Si (111)–Be$_5$Au interface by ML-r2SCAN with HSE06 band edges (remark: this method failed a lab check) → electron Schottky barrier 0.64 eV
InGaP$_2$ (001)–Ta$_3$Au interface by ML-r2SCAN with HSE06 band edges (remark: this method failed a lab check) → electron Schottky barrier 0.78 eV
Si (111)–ScSb interface, with segregated Li by ML-r2SCAN with HSE06 band edges (remark: this method failed a lab check) → electron Schottky barrier 0.32 eV
Ge (111)–WRh$_3$ interface by ML-r2SCAN with HSE06 band edges (remark: this method failed a lab check) → electron Schottky barrier 0.67 eV
Si (001)–Zr$_3$Fe interface by ML-r2SCAN with HSE06 band edges (remark: this method failed a lab check) → electron Schottky barrier 0.26 eV
6H-SiC (000$\bar{1}$)–TiZn$_2$ interface by ML-r2SCAN with HSE06 band edges (remark: this method failed a lab check) → electron Schottky barrier 1.08 eV
α-Ga$_2$O$_3$ (0001)–Sc$_3$CoC$_4$ interface by ML-r2SCAN with HSE06 band edges (remark: this method failed a lab check) → electron Schottky barrier -0.08 eV
O-terminated diamond (001)–VNi$_2$ interface by ML-r2SCAN with HSE06 band edges (remark: this method failed a lab check) → electron Schottky barrier 3.07 eV
α-Ga$_2$O$_3$ (0001)–ScZn interface by ML-r2SCAN with HSE06 band edges (remark: this method failed a lab check) → electron Schottky barrier -0.10 eV
Ga$_2$AsSb (001)–BePd interface by ML-r2SCAN with HSE06 band edges (remark: this method failed a lab check) → electron Schottky barrier 0.15 eV
PtIn2 on O-terminated diamond(001) by ML-r2SCAN with HSE06 band edges (remark: this method failed a lab check) → electron Schottky barrier 3.28 eV
BAs (001)–MoIr$_3$ interface by ML-r2SCAN with HSE06 band edges (remark: this method failed a lab check) → electron Schottky barrier 1.30 eV